These calculated values have been blurred a little, so none is exact

Formula	Case	Functional	Remark	Pair binding energy at total charge 0 [eV]
m-HfO2	La on the Hf sublattice in the first coordination shell of Ca at a site normally held by Hf	approximate HSE06	the host may rearrange around Ca_Hf–La_Hf(0); the host may rearrange around Ca_Hf(0)	1.38